## Rb3MoO3F3 (I-42m)
ML-r2SCAN results
refractive index: 1.53